HfTi3Nb4 [Cmmm], (201) surface by ML-DFT-r2SCAN -> Ead of N using r²SCAN -3.26 eV